CaIrZn3 (P4/nmm, #129) by ML-r2SCAN meta-GGA => interband imaginary permittivity ε″ at 2 eV 18.2